Learned estimates of DFT results for real and hypothetical materials (not simulated directly)

| formula | symmetry | functional | bulk modulus K [GPa] |
|---|---|---|---|
| Sr4Ca4SnGeP8 | P1 | ML-r2SCAN+rVV10 | 50.8 |
| Rh2Pd4Al27La9 | No. 216 | ML-r2SCAN | 87 |
| AlAuCa4 | No. 123 | ML-r2SCAN | 30.7 |
| SiDy4Te3 | No. 139 | ML-r2SCAN+rVV10 | 69 |